Predictions of a model fitted to DFT for known or invented materials

ML-r2SCAN+rVV10 with HSE06 band edges run on Sn-terminated orthorhombic perovskite-structured CaSnO3 (010) with a CuAu (101) overlayer finished: n-type Schottky barrier = 1.6 eV